Estimated by a model fitted to DFT

ML-HSE06 gives the Na_i defect and Sc on the Si sublattice side by side in 4H-SiC (remark: shallow levels aren't counted) a location of ε(+1/0) above the valence band edge of 0.13 eV.
ML-predicted HSE06 gives a nearest-neighbor pair of a Co interstitial and Te in place of one Si atom in silicon (remark: shallow levels aren't counted) an energy of the +3/+2 transition above the valence band top of 0.13 eV.